CaCuAs2O7 (No. 14) by ML-r2SCAN and HSE06 => n 1.77
Li7Cl8 (C2/m) by ML-r2SCAN, of the electrons alone, at long wavelengths => n 1.72